ML estimates for materials that may not exist (not first-principles results).

ML-r²SCAN run on tetragonal Ca₂CuO₂F₂ in I4/mmm finished: zero-point energy = 52.1 meV/atom
ML-r²SCAN+rVV10 run on cubic Y₃Au₃Sb₄ in I4̄3d finished: zero-point energy = 20.6 meV/atom
ML-r²SCAN+rVV10 run on cubic GaTaF₆ in Fm3̄m finished: zero-point energy = 44.4 meV/atom
ML-r²SCAN+U run on monoclinic Ba₇RaU₈O₂₈ in P2₁/c finished: zero-point energy = 48.1 meV/atom
ML-r²SCAN+U+rVV10 run on triclinic Sn₂WF₈ in P1̄ finished: zero-point energy = 43.7 meV/atom
ML-r²SCAN run on monoclinic tin monocarbide in P2₁/m finished: zero-point energy = 77 meV/atom
ML-r²SCAN run on hexagonal YAuGe in P6₃mc finished: zero-point energy = 22.9 meV/atom
ML-r²SCAN+U run on V2O5 in I-4 finished: zero-point energy = 77 meV/atom
ML-r²SCAN+U run on monoclinic KMoO₄ in P2₁/c finished: zero-point energy = 65.3 meV/atom
ML-r²SCAN run on monoclinic yttrium oxyorthosilicate in C2/c finished: zero-point energy = 77 meV/atom
ML-r²SCAN+rVV10 run on Ca4AlAg4Bi3Se12 in P21/m finished: zero-point energy = 22.5 meV/atom
ML-r²SCAN run on Ir7Zn6Si2 in Fd-3m finished: zero-point energy = 31.8 meV/atom
ML-r²SCAN+U run on tetragonal RbWO(PO₄)Cl in P4/nmm finished: zero-point energy = 73.8 meV/atom
ML-r²SCAN run on hexagonal Al₂CuAuO₄ in P6̄m2 finished: zero-point energy = 75 meV/atom
ML-r²SCAN run on Al2Ni2O5 in C2/m finished: zero-point energy = 79 meV/atom
ML-r²SCAN run on monoclinic NbAs₃Rh₃Au₂ in Cm finished: zero-point energy = 27.9 meV/atom
ML-r²SCAN run on Ag2BeF4 in Pnma finished: zero-point energy = 52.1 meV/atom
ML-r²SCAN run on SrCuSbS3 in P21/m finished: zero-point energy = 28.1 meV/atom
ML-r²SCAN run on Ca3La4Al2O12 in I4/mmm finished: zero-point energy = 59.2 meV/atom
ML-r²SCAN+U+rVV10 run on Mg(O2)F2 in P2/c finished: zero-point energy = 62.5 meV/atom
ML-r²SCAN run on tetragonal Sr₅Dy₈Ca₄O₂₁ in I4/m finished: zero-point energy = 51.4 meV/atom
ML-r²SCAN+U run on monoclinic LaZr₃O₇ in P2₁/m finished: zero-point energy = 60.7 meV/atom
ML-r²SCAN run on CaB2 in P6/mmm finished: zero-point energy = 78 meV/atom
ML-r²SCAN+rVV10 run on CdZn3Te4 in P-43m finished: zero-point energy = 22.4 meV/atom